crystal, space group, system, theory, remark, result
Yb/ZnO(0001), -, -, ML-r2SCAN, -, areal energy density of the interface -7.10 J m⁻²
Rb2LiFeF6, C2/c, -, "ML-r²SCAN, quasi-harmonic to first order", -, average linear CTE at 300 K (r2SCAN) 32.7 ×10⁻⁶ K⁻¹
W3Nb on amorphous HfSiO4, -, -, ML-r2SCAN, a learned potential made the glass; this method failed a lab check, "effective gate work function φ_m,eff 4.14 eV"
In3Ge7, Im-3m, -, ML-PBEsol, -, estimated band gap 0.00 eV
Ca2LaNi, Amm2, (110) surface, ML-r2SCAN, -, surface energy per unit area 0.58 J m⁻²
PFe16B15Se32, I-4, -, ML-r²SCANh, -, formation energy from the elements -0.26 eV per atom
Ca2Ga2O5, Fmmm, "Br at the O position (BrO), at the chemical potential limit most favorable to the defect", ML-r²SCAN with HSE06 band edges, further charges may be stable, midgap formation energy 1.72 eV
MgCdSeS, P3m1, -, ML-r²SCAN and r²SCAN+rVV10, -, total (electronic + ionic) dielectric constant 7.8
amorphous Si58Mg42 oxide, -, -, ML-HSE06, a learned potential made the glass, estimated bandgap with tail states 5.45 eV
Er3Si5/AlN(10-10), -, -, ML-r²SCAN with HSE06 band edges, this method failed a lab check; 4f levels left out, Φ_Bn 2.33 eV
Nb6MnGe2, P-62m, -, ML-r2SCAN, -, modulus of rigidity 83 GPa
ScGa8AgSe11, R3m, -, ML-r²SCANh, -, electronic part of the relative permittivity (ε_el) 6.69
crystalline MoAgC2 on an a-ZrO2 substrate, -, -, ML-r2SCAN, a learned potential made the glass, work of adhesion W_ad for rigid separation 1.62 J m⁻²
Nb3Te on AlSb(001), -, -, ML-r²SCAN with HSE06 band edges, this method failed a lab check, Φ_Bn 1.04 eV
LaAl7Ta8C16, P-1, -, ML-r2SCAN, -, modulus of rigidity 149 GPa
SrZnSbH, P3m1, -, ML-r2SCAN, -, effective mass of a hole (m*_h) 0.35 m0